Estimates, from a fitted model

# ML-estimated band gap [eV]; ML-estimated shear modulus G [GPa]; ML-estimated melting temperature [kelvin]; ML-estimated volume per atom [Å^3]; ML-estimated enthalpy of formation [eV/atom]
HoCsSe2: 3.05 23.6 1731 31.8 -2.0
Ga0.5Si0.5V4S8: 0.37 43.5 1575 17.36 -1.1
CuAlLa3Se7: 2.05 27.8 1498 25.4 -1.7
Nd2Sn0.06Hf0.94S5: 1.56 42.4 1900 20.9 -2.1
InAlCaTe4: 1.43 14.8 1186 32.4 -0.9
BaFeOTe: 1.21 25.0 1579 24.6 -1.7
AlRb3Te3: 2.78 6.6 955 41.7 -1.1
LaPbO2I: 3.31 21.7 1494 23.2 -2.3
V4Ba7TeS16: 1.37 15.9 1408 26.7 -1.7
GaSb0.7P0.3 (#216): 0.99 39.2 1052 25.7 -0.30
K1.6Cs0.4IrCl6: 1.59 6.7 700 27.0 -1.4
ZnK2SiO4: 5.32 29.1 1461 14.67 -2.5
ZrAgRbTe3 (#63): 0.50 13.9 1193 31.4 -0.9
Ba1.9Sr0.1NiMoO6: 2.20 75 2074 13.03 -2.5
K1.8Cu0.2S: 2.24 10.0 1051 31.6 -1.2
ScClC4O10: 5.59 12.6 767 16.34 -1.6
Gd3Yb5O12: 4.59 67 2538 14.27 -3.8
Rb4Sc5Sb7BiSe8: 0.60 18.7 1294 29.8 -1.1
In0.8Ga1.2Se3 (#9): 2.14 18.7 1153 26.2 -0.76
Ge2SeO: 1.57 17.6 802 20.6 -0.73
Ba3PI3Br6: 2.86 8.5 860 36.8 -1.7
La4S3O4: 2.79 38.7 1935 19.73 -3.2
VO2F (vanadium dioxide fluoride): 2.34 29.8 768 12.13 -2.5
BaCu2Ge0.2Sn0.8Se4: 1.60 20.9 1120 26.1 -0.8
Bi2LuTe4Br: 0.59 17.3 1107 32.5 -0.68
Hf0.98Zr0.02S3: 2.14 28.3 1596 20.3 -1.5
Hg0.95Zn0.05S: 1.33 14.6 962 24.2 -0.29
Bi0.68Sb1.32S3: 1.42 17.8 891 24.5 -0.30
MoRb2I6: 1.03 5.7 768 39.9 -0.9
Li0.65Cu1.35ZnSnS4: 1.72 26.3 1217 20.3 -0.73
FeSe1.88S0.12: 0.91 92 1296 16.41 -0.38
TlMgS4: 2.21 20.1 874 22.8 -0.67